Surrogate-model predictions for materials that may not exist:

a Bi (0001) coating on MgSiN2 (100) was studied in ML-r2SCAN+rVV10 with HSE06 band edges, where its Schottky barrier to the conduction band equals 3.26 eV.

orthorhombic MgSi (Pnma) was studied in ML-r²SCAN, where its shear elastic modulus equals 35.1 GPa.

orthorhombic TbNi4Se (Cmmm) was studied in ML-r²SCAN, where its room-temperature resistivity equals 29.7 uOhm cm.

cubic Sm2GeO6 (F-43m) was studied in ML-r²SCAN, where its static dielectric constant κ equals 13.6.

O migration by the vacancy mechanism in Sc2Ge2O7 (P21/m) (charge: -2, path: the easiest) was studied in ML-HSE06 on a learned potential's paths, where its diffusion barrier equals 0.68 eV.

the Ni(Mn) alloy at 800 K was studied in ML-r²SCAN, where its grain boundary segregation free energy equals -0.21 eV.

Within ML-PBEsol + spin-orbit coupling, orthorhombic CaPdZn (Pnma) is found to have a room-temperature resistivity of 11.9 uOhm cm.

Within ML-r²SCAN, orthorhombic Ca8ZnIn2 (Immm) is found to have a bulk modulus B_0 of 26.8 GPa.

Within ML-r²SCAN, monoclinic Ca16Ge15SbO48 (C2/m) is found to have a plasma frequency of 1.87 eV.

Within ML-r2SCAN+rVV10, monoclinic Rb3Gd2ScO6 (C2/m) is found to have a formation energy per atom of -2.94 eV/atom.

Within ML-r²SCAN, cubic K2GaThO6 (Fm-3m) is found to have a shear elastic modulus of 58 GPa.

Within ML-r²SCAN, BaAu6Sn2 (P4/mmm) is found to have a formation energy per atom of -0.31 eV/atom.

Pd7Si (Fm-3m) was studied in ML-r²SCAN, where its shear elastic modulus equals 39.7 GPa.

tetragonal Sc10Fe9Cu2Ru4 (P4/mmm) was studied in ML-r²SCAN, where its room-temperature resistivity equals 38.8 uOhm cm.

tetragonal Sr2Ni3SbSi4 (P-4m2) was studied in ML-r²SCAN, where its shear elastic modulus equals 53 GPa.

tetragonal NaMgAsO4 (I-4) was studied in ML-r²SCAN, where its electronic dielectric constant equals 2.35.